At the ML-r2SCAN shifted to the HSE06 gap level, NbVAs2O10 (P-3) shows a direct absorption coefficient at 589 nm of 0.0 per μm.

At the ML-r2SCAN shifted to the HSE06 gap level, Nd2SiO4S (Pbcm, no. 57) shows an optical absorption edge at 1 μm⁻¹ (direct transitions only) of 4.03 eV.

At the ML-r²SCAN level, Y3Cr6Co6Mo2 (C2/m, no. 12) shows a ħω_p,min of 1.29 eV.

At the ML-r²SCAN level, SrB4S7 (Pmn21, no. 31) shows a vibrational contribution to the free energy at 100 K of 69.8 meV per atom.

According to ML-r2SCAN+rVV10, AcTeF (P-6m2, no. 187) has a hydrostatic pressure coefficient of the energy gap of -25 meV/GPa.

At the ML-r²SCAN level, PrRu2Si2 (I4/mmm, no. 139) shows a vibrational contribution to the free energy at 600 K of -111 meV per atom.

At the ML-r2SCAN+rVV10 level, P63/mmc Tl(0001) on C2/m As2Te3(001) shows an interfacial dipole of -0.75 eV.

According to ML-r²SCAN, Mg5Fe5Cu3Au3 (P4/mmm, no. 123) has a ħω_p,min of 3.42 eV.